Neural-network predictions for materials that may not exist (not simulated directly).

ML-r²SCAN run on amorphous SiO₂/HfO₂ with a mixed-oxide dipole layer (50% Ga, 50% V) (remark: a learned potential made the glass; this method failed a lab check; the HfO2 is largely crystalline) finished: shift in threshold voltage = -0.018 V
ML-r2SCAN+rVV10 run on ordered MgTe₀.₅S₀.₅ (No. 194) finished: hole effective mass mh* = 0.68 m₀
ML-r2SCAN+rVV10 run on P-6m2 GaSe(0001) on R3m InSe(0001) (remark: this method failed a lab check) finished: interfacial work of separation = 0.22 J m⁻²
ML-r²SCAN run on actinium selenide (Ac₂Se₃) (No. 162), (0001) face finished: ionisation energy = 6.30 eV
ML-r2SCAN+rVV10 with HSE06 band edges run on potassium aluminum oxide (K₅AlO₄) (No. 14), Mg_Al (remark: further charges may be stable) finished: acceptor level (0/−) above Ev = 1.99 eV
ML-r2SCAN+rVV10 with HSE06 band edges run on barium arsenide (Ba₃As₁₄) (No. 14), C_As (remark: further charges may be stable) finished: acceptor level (0/−) above Ev = 0.54 eV
ML-HSE run on Co₄TeO₅ (No. 1), (001) face, from the bulk band edges finished: ionisation energy = 5.60 eV
ML-r²SCAN run on amorphous As98Al2 oxynitride with 28% N (remark: a learned potential made the glass) finished: energy of formation per atom = -1.36 eV atom⁻¹
ML-HSE run on SrCaAl8O14 (P-1), (012) surface, from the bulk band edges finished: ionisation energy = 7.81 eV
ML-HSE06+D3 run on MgAlAsSe (No. 31) finished: estimated band gap = 2.79 eV
an ML model of a learned potential run on amorphous Se₀.₇Ge₀.₂₆As₀.₀₄ finished: ρ_mass = 3.90 g/cm3
an ML model of the study of adsorption in HSE06+D4 (starting from r2SCAN+rVV10's structures) run on ScInS3 (Fddd), (011) surface finished: O* adsorption energy ΔE_ads (hybrid DFT, HSE06+D4) = 1.50 eV
ML-r2SCAN with HSE06 band edges run on cesium rubidium titanium fluoride (CsRbTiF₈) (No. 173), Te_F (remark: further charges may be stable) finished: donor level (+/0) above Ev = 3.11 eV
ML-HSE06+D3 run on SrSiTeO₆ (No. 149) finished: ΔEf = -2.25 eV atom⁻¹
ML-HSE run on titanium rhodium germanide (TiRhGe) (No. 62) finished: estimated band gap = 0.00 eV
ML-r²SCAN run on OsRu18W (P4/m) finished: shear modulus μ = 210 GPa